Neural-network predictions for possibly hypothetical materials (not calculations).

1. GaAs₀.₈₁₂₅P₀.₁₈₇₅/Al₀.₇₅Ga₀.₂₅As₀.₇₅P₀.₂₅ heterostructure on a (110) GaAs substrate: ML-HSE06 + SOC (remark: this method failed a lab check) hole barrier from the first layer into the second 0.46 eV
2. InAs0.4375P0.5625/In0.4375Al0.3125Ga0.25As on InP(001): ML-HSE06 + SOC (remark: this method failed a lab check) hole barrier from the first layer into the second -0.01 eV
3. In₀.₁₈₇₅Al₀.₆₂₅Ga₀.₁₈₇₅P/In₀.₈₇₅Ga₀.₁₂₅P heterostructure on a (001) GaAs substrate: ML-HSE06 + SOC (remark: this method failed a lab check) hole barrier from the first layer into the second -0.37 eV
4. In₀.₆₂₅Ga₀.₃₇₅P/GaAs₀.₈₇₅Sb₀.₁₂₅ heterostructure on a (001) In₀.₂Ga₀.₈As substrate: ML-HSE06 + SOC (remark: this method failed a lab check) hole barrier from the first layer into the second -0.58 eV
5. In₀.₃₁₂₅Al₀.₆₈₇₅N/Al₀.₉₃₇₅Ga₀.₀₆₂₅N heterostructure on a (101̄0) Mg₀.₃₁₂₅Zn₀.₆₈₇₅O substrate: ML-HSE06 + SOC (remark: this method failed a lab check) hole barrier from the first layer into the second 0.39 eV
6. AlAs₀.₄₃₇₅Sb₀.₅₆₂₅/In₀.₃₁₂₅Al₀.₆₈₇₅As heterostructure on a (110) InP substrate: ML-HSE06 + SOC (remark: this method failed a lab check) hole barrier from the first layer into the second 0.38 eV
7. GaAs₀.₇₅P₀.₂₅/In₀.₂₅Al₀.₇₅P heterostructure on a (001) GaAs₀.₈₇₅P₀.₁₂₅ substrate: ML-HSE06 + SOC (remark: this method failed a lab check) hole barrier from the first layer into the second 0.77 eV
8. Si₀.₂₁₈₇₅Ge₀.₇₅Sn₀.₀₃₁₂₅/AlAs heterostructure on a (110) Al₀.₇₅Ga₀.₂₅As substrate: ML-HSE06 + SOC (remark: this method failed a lab check) hole barrier from the first layer into the second 1.13 eV
9. Al₀.₁₈₇₅Ga₀.₈₁₂₅N/Mg₀.₃₇₅Hg₀.₀₆₂₅Zn₀.₅₆₂₅O heterostructure on a (0001) Al₀.₈₁₂₅Ga₀.₁₈₇₅N substrate: ML-HSE06 + SOC (remark: this method failed a lab check) hole barrier from the first layer into the second 0.04 eV
10. Al₀.₈₇₅Ga₀.₁₂₅Sb/AlAs₀.₂₅Sb₀.₇₅ heterostructure on a (001) AlSb substrate: ML-HSE06 + SOC (remark: this method failed a lab check) hole barrier from the first layer into the second 0.09 eV
11. In₀.₁₈₇₅Ga₀.₈₁₂₅P/In₀.₅₆₂₅Ga₀.₄₃₇₅As heterostructure on a (001) GaAs₀.₈₇₅P₀.₁₂₅ substrate: ML-HSE06 + SOC (remark: this method failed a lab check) hole barrier from the first layer into the second -0.62 eV
12. MgS₀.₈₇₅Se₀.₁₂₅/In₀.₃₇₅Ga₀.₆₂₅P heterostructure on a (001) InP substrate: ML-HSE06 + SOC (remark: this method failed a lab check) hole barrier from the first layer into the second -1.81 eV
13. In₀.₂₅Al₀.₆₂₅Ga₀.₁₂₅As/Al₀.₂₅Ga₀.₇₅As₀.₃₁₂₅Sb₀.₆₈₇₅ heterostructure on a (001) In₀.₅Al₀.₅Sb substrate: ML-HSE06 + SOC (remark: this method failed a lab check) hole barrier from the first layer into the second -0.41 eV
14. Al0.5625Ga0.4375As/Cd0.125Mg0.875S on AlP0.5Sb0.5(001): ML-HSE06 + SOC (remark: this method failed a lab check) hole barrier from the first layer into the second 2.13 eV
15. In₀.₈₁₂₅Al₀.₁₈₇₅As₀.₇₅P₀.₂₅/In₀.₁₈₇₅Ga₀.₈₁₂₅As₀.₈₇₅P₀.₁₂₅ heterostructure on a (001) GaAs substrate: ML-HSE06 + SOC (remark: this method failed a lab check) hole barrier from the first layer into the second 0.04 eV
16. In0.25Ga0.75N/In0.1875Al0.8125N on Al0.1875Ga0.8125N(0001): ML-HSE06 + SOC (remark: this method failed a lab check) hole barrier from the first layer into the second 0.59 eV
17. In0.0625Al0.9375P0.9375Sb0.0625/Al0.875Ga0.125As0.875P0.0625Sb0.0625 on InP(001): ML-HSE06 + SOC (remark: this method failed a lab check) hole barrier from the first layer into the second -0.17 eV
18. Si0.28125Ge0.71875/Si0.1875Ge0.8125 on Si0.5Ge0.5(001): ML-HSE06 + SOC (remark: this method failed a lab check) hole barrier from the first layer into the second -0.10 eV
19. In₀.₆₈₇₅Al₀.₃₁₂₅As₀.₃₇₅Sb₀.₆₂₅/In₀.₅₆₂₅Al₀.₄₃₇₅Sb heterostructure on a (001) InAs substrate: ML-HSE06 + SOC (remark: this method failed a lab check) hole barrier from the first layer into the second -0.20 eV
20. In0.1875Al0.75Ga0.0625As/In0.125Al0.875P on GaAs(001): ML-HSE06 + SOC (remark: this method failed a lab check) hole barrier from the first layer into the second 0.52 eV
21. CdTe/Zn₀.₃₁₂₅Mg₀.₆₈₇₅Te heterostructure on a (001) Zn₀.₁₈₇₅Cd₀.₈₁₂₅Te substrate: ML-HSE06 + SOC (remark: this method failed a lab check) hole barrier from the first layer into the second 0.45 eV
22. In₀.₃₁₂₅Al₀.₆₈₇₅As₀.₁₂₅P₀.₈₇₅/Si heterostructure on a (001) GaAs substrate: ML-HSE06 + SOC (remark: this method failed a lab check) hole barrier from the first layer into the second -0.57 eV
23. GaAs/Al₀.₅Ga₀.₅As₀.₇₅P₀.₂₅ heterostructure on a (001) GaAs substrate: ML-HSE06 + SOC (remark: this method failed a lab check) hole barrier from the first layer into the second 0.38 eV
24. Al₀.₇₅Ga₀.₂₅As₀.₃₁₂₅Sb₀.₆₈₇₅/InAs₀.₁₈₇₅P₀.₈₁₂₅ heterostructure on a (001) InP substrate: ML-HSE06 + SOC (remark: this method failed a lab check) hole barrier from the first layer into the second 0.63 eV